Estimated by a model fitted to DFT

According to ML-r²SCAN+rVV10, TaC (100)/BaPd (010) has a work of separation of 1.1 J/m².

At the ML-r²SCAN+rVV10 level, I4/mmm Ba4Sb2O(001) on R-3c IrF3(10-14) shows a work of separation of 2.3 J/m².

At the ML-r²SCAN+rVV10 level, Pt$_5$Se$_4$ (001)/ScSi (010) shows a work of separation of 2.3 J/m².

According to ML-r²SCAN+rVV10, ThSe (100)/ZnF$_2$ (101) (remark: this method failed a lab check: work of separation) has a work of separation of 1.2 J/m².

At the ML-r²SCAN+rVV10 level, P21212 Pd7Se4(110) on P6/mmm ZrB2(0001) shows a work of separation of 4.3 J/m².

At the ML-r²SCAN+rVV10 level, Al (111)/La$_4$Ti$_3$O$_{12}$ (01-12) (remark: this method failed a lab check: work of separation) shows a work of separation of 1.3 J/m².

According to ML-r²SCAN+rVV10, Pd$_3$S (001)/trigonal SiO$_2$ (10-10) (remark: this method failed a lab check: work of separation) has a work of separation of 1.6 J/m².

At the ML-r²SCAN+rVV10 level, Pnma Co2Si(001) on P-6m2 MoP(10-10) shows a work of separation of 3.1 J/m².

According to ML-r²SCAN+rVV10, TbZn (100)/ScGe (010) has a work of separation of 2.2 J/m².

According to ML-r²SCAN+rVV10, SrF$_2$ (110)/NbFeSb (110) has a work of separation of 0.9 J/m².

According to ML-r²SCAN+rVV10, Zr$_2$InN (0001)/TiTe$_2$ (0001) has a work of separation of 2 J/m².

At the ML-r²SCAN+rVV10 level, Hf$_5$Si$_3$ (10-10)/Rh (110) shows a work of separation of 5.9 J/m².